Estimated by a model fitted to DFT

Calculations on the (Mn(Hf) + Sc(Hf)) complex in m-hafnium oxide with ML-HSE06 (remark: shallow levels aren't counted) yield a triple acceptor level (-2/-3) above E_v of 3.1 eV. With estimated r²SCAN, we obtain for vacancy-mediated Re diffusion on the Si sublattice in 3C-silicon carbide (q = +2) a migration barrier of 5.36 eV.